At the ML-r²SCAN+rVV10 level, Ta₃Os₂C₃(105) (No. 139) shows a WF of 4.24 eV.